Estimated by a model fitted to DFT

| formula | theory | remark | W_sep [J/m2] |
|---|---|---|---|
| α-Ta (110)/C15 MgCu2 (100) interface | ML-predicted r2SCAN+rVV10 | - | 3.4 |
| α-Al (100)/α-Ti3SiC2 (10-12) interface | ML-predicted r2SCAN+rVV10 | - | 2.8 |
| Ta (110) deposited on PtSi (011) (MnP structure) | ML-predicted r2SCAN+rVV10 | this method has passed no lab check, and failed one on pairs that react | 3.8 |
| cubic AlP (100)/tetragonal Ba2PbO4 (001) interface | ML-predicted r2SCAN+rVV10 | - | 1.3 |
| orthorhombic NiGe (001)/TiO2 (112) (I4_1/amd) interface | ML-predicted r2SCAN+rVV10 | this method failed a lab check: work of separation | 0.7 |
| tetragonal Ti3Ge (101)/monoclinic Pd5B2 (100) interface | ML-predicted r2SCAN+rVV10 | - | 3.9 |
| CoAl (110) deposited on NiSi (111) (MnP structure) | ML-predicted r2SCAN+rVV10 | this method has passed no lab check, and failed one on pairs that react | 3.6 |
| D022 NbGa3 (001)/trigonal AgScSe2 (10-10) interface | ML-predicted r2SCAN+rVV10 | this method failed a lab check: work of separation | 1.6 |
| I4/mmm Sr4P2O(101) on Pnma LaRhO3(110) | ML-predicted r2SCAN+rVV10 | - | 1.8 |
| Sr (111) deposited on Nb-terminated NbB2 (0001) (aluminium diboride structure) | ML-predicted r2SCAN+rVV10 | this method has passed no lab check, and failed one on pairs that react | 1.9 |
| Fddd RuAl2(001) on Fm-3m RbF(100) | ML-predicted r2SCAN+rVV10 | - | 0.4 |
| β-Ta2N (0001)/cubic HfO2 (111) interface | ML-predicted r2SCAN+rVV10 | this method failed a lab check: work of separation | 2.3 |